Machine-learning estimates, not calculations

[ML-estimated r2SCAN+rVV10] cubic Co2FeAl(110)/hexagonal Zr5Al3C(10-10) interface: separation work = 3.81 J m⁻²
[ML-estimated r2SCAN+rVV10] hexagonal Re(10-10)/tetragonal MnPt(001) interface: separation work = 4.61 J m⁻²
[ML-estimated r2SCAN+rVV10] Pa-3 PdSb2(110) on Pnnm Pd2B(010): separation work = 2.27 J m⁻²
[ML-estimated r2SCAN+rVV10] hexagonal Ta2AlC(0001)/cubic CoSi2(111) interface: separation work = 4.52 J m⁻²
[ML-estimated r2SCAN+rVV10] cubic SrHg(110)/hexagonal Ti(10-10) interface: separation work = 2.05 J m⁻²
[ML-estimated r2SCAN+rVV10] hexagonal CoSn(10-10)/hexagonal Zr(0001) interface: separation work = 3.6 J m⁻²
[ML-estimated r2SCAN+rVV10] monoclinic Co2Al9(001)/tetragonal CuMnAs(100) interface: separation work = 2.4 J m⁻²
[ML-estimated r2SCAN+rVV10] I-4 Ni3P(110) on P42/mnm RuO2(100): separation work = 1.67 J m⁻²
[ML-estimated r2SCAN+rVV10] tetragonal Nb5Si3(100)/cubic TbZn(100) interface: separation work = 3.37 J m⁻²
[ML-estimated r2SCAN+rVV10] cubic Ti3InN(100)/trigonal Ta2C(10-10) interface: separation work = 5.04 J m⁻²
[ML-estimated r2SCAN+rVV10] cubic LaRu2(100)/hexagonal Cd(10-11) interface: separation work = 2.39 J m⁻²
[ML-estimated r2SCAN+rVV10] P63/mmc La(0001) on Cmc21 WP2(010): separation work = 2.93 J m⁻²
[ML-estimated r2SCAN+rVV10] cubic K(100)/cubic Cs(100) interface: separation work = 0.17 J m⁻²
[ML-estimated r2SCAN+rVV10] Pm-3n W(110) on Pm-3m FeCo(110): separation work = 4.87 J m⁻²
[ML-estimated r2SCAN+rVV10] cubic Pt(100)/hexagonal Be(10-10) interface: separation work = 5.34 J m⁻²
[ML-estimated r2SCAN+rVV10] cubic La2Hf2O7(110)/orthorhombic YFeO3(001) interface: separation work = 1.28 J m⁻²
[ML-estimated r2SCAN+rVV10] tetragonal Hf3Si2(100)/HfO2(001) (Pbca) interface (remark: this method failed a lab check: work of separation): separation work = 2.48 J m⁻²
[ML-estimated r2SCAN+rVV10] cubic Cu(100)/cubic CdTe(100) interface (remark: this method failed a lab check: work of separation): separation work = 1.2 J m⁻²
[ML-estimated r2SCAN+rVV10] R-3m CuRhO2(01-12) on Pm-3m Mg3NF3(100): separation work = 1.78 J m⁻²
[ML-estimated r2SCAN+rVV10] I41/a CaWO4(112) on P-6m2 GaSe(0001): separation work = 0.25 J m⁻²
[ML-estimated r2SCAN+rVV10] P6/mmm TiB2(10-12) on R32 Ni3Se2(01-12): separation work = 2.67 J m⁻²
[ML-estimated r2SCAN+rVV10] trigonal Ni2In3(0001)/hexagonal Si3N4(10-10) interface (remark: this method failed a lab check: work of separation): separation work = 2.01 J m⁻²
[ML-estimated r2SCAN+rVV10] tetragonal CrO2(100)/orthorhombic GaO2H(100) interface (remark: this method failed a lab check: work of separation): separation work = 1.68 J m⁻²
[ML-estimated r2SCAN+rVV10] cubic TbHg(100)/tetragonal Cu2ZnSnS4(100) interface (remark: this method failed a lab check: work of separation): separation work = 3.4 J m⁻²